Rough figures, taken from calculations and perturbed at random.

With exchange and correlation described by approximate r2SCAN, the energy of segregation to the interface from within GaN for H as an interstitial at the interface of In0.25Ga0.75N on GaN(0001) (2.85×10¹⁴ per cm²) is -0.56 eV.
If you need the E$_{b}$ for neutral defects (> 0 is attractive) for the Al–N complex (Al$_{\mathrm{La}}$–N$_{\mathrm{O}}$) in hexagonal La$_{2}$O$_{3}$, approximate HSE06 gives about 0.54 eV.
Within approximate HSE06, the E$_{b}$ for (B$_{\mathrm{C}}$–P$_{\mathrm{Si}}$)$^{0}$ formed from B$_{\mathrm{C}}^{-}$ + P$_{\mathrm{Si}}^{+}$ (> 0 is attractive) for the B–P complex (B$_{\mathrm{C}}$–P$_{\mathrm{Si}}$) in zinc-blende SiC comes to about 1.2 eV.
Next is P63/mmc AgCoO2(0001) on Pbca HfO2(011), where approximate r2SCAN+rVV10 with HSE06 band edges puts the conduction band offset ΔE$_{c}$ (positive if lower in the substrate) at 0.09 eV.
Property: CBO (insulator minus the semiconductor); system: an amorphous Ga$_{0.9}$La$_{0.1}$O$_{1.29}$N$_{0.14}$/4H-SiC stack (remark: a learned potential made the glass; this method failed a lab check: barrier for electrons); approximate r2SCAN with hybrid band edges value: -1.0 eV.
Going by approximate HSE06, the E$_{b}$ for (N$_{\mathrm{Te}}$–V$_{\mathrm{Te}}$)$^{-}$ formed from N$_{\mathrm{Te}}^{-}$ + V$_{\mathrm{Te}}^{0}$ (> 0 is attractive) for the N–vacancy complex (N$_{\mathrm{Te}}$–V$_{\mathrm{Te}}$) in ZnTe (remark: the host may rearrange around N_Te–v_Te(-1); N_Te–v_Te can rearrange into a lower defect; v_Te can rearrange into a lower defect) should be 0.1 eV.
For aluminum sitting on gallium or indium sites where the In$_{0.5}$Ga$_{0.5}$P layer meets the underlying GaAs(001) (1.56·10¹⁴ at./cm²), the dopant energy on the In sublattice deep inside In$_{0.5}$Ga$_{0.5}$P, relative to the primary interface site expected from approximate r2SCAN is -0.1 eV.
If you need the E$_{b}$ for neutral defects (> 0 is attractive) for Sn on Hf's site next to interstitial H in monoclinic HfO2 (P21/c), approximate HSE06 gives 0.98 eV.
In this work, the solute–vacancy binding energy E$_{b}$ (E$_{b}$ > 0 for attraction) for Cu migration by the vacancy mechanism in Rh (Fm-3m, fcc, on Rh's site, paired with a vacancy of Rh) at the approximate r2SCAN level is about -0.07 eV.
The approximate HSE06+SOC prediction for the change in electron barrier height (ΔΦ$_{B}$,n) of S substituting for Ge in the film of an amorphous Ti$_{0.50}$(Si,Ge)0.50 contact on Si$_{0.5}$Ge$_{0.5}$ (site 6, 3 Ti and 4 Ge neighbors, sample 1) is about 0.33 eV.
The table lists the approximate r2SCAN unrelaxed work of separation for the interface between BeZr and amorphous HfO$_{2}$ (remark: a learned potential made the glass) as 3.11 J/m².
With approximate HSE06, the E$_{b}$ for (F$_{\mathrm{O}}$–Hf$_{\mathrm{Al}}$)$^{3-}$ formed from F$_{\mathrm{O}}^{-}$ + Hf$_{\mathrm{Al}}^{2-}$ (> 0 is attractive) for the F–Hf complex (F$_{\mathrm{O}}$–Hf$_{\mathrm{Al}}$) in alpha-Al$_{2}$O$_{3}$ (No. 167) (remark: some electrons of F_O–Hf_Al(-3) may be the host's own; some electrons of Hf_Al(-2) may be the host's own) is about 2.4 eV.
At the approximate r2SCAN level, the energy of segregation to the interface from within Al$_{0.5}$Ga$_{0.5}$As for interstitial Cu at the Al$_{0.5}$Ga$_{0.5}$As/GaAs(001) interface (0.78·10¹⁴ at./cm²) is about 0.03 eV.
With exchange and correlation described by approximate HSE06, the E(impurity at interface) − E(impurity in bulk Ge) for the Li interstitial at the interface between Ge and the Si(111) substrate (1.95·10¹⁴ at./cm²) is 0.0 eV.
[approximate PBE0] The (2-/0) CTL above the VBM for the Al–F complex (Al$_{\mathrm{Hf}}$–F$_{\mathrm{i}}$) in baddeleyite-type HfO$_{2}$ (remark: Al_Hf–F_i(0) can rearrange into a lower defect; Al_Hf–F_i can rearrange into a lower defect) is about 2.30 eV.
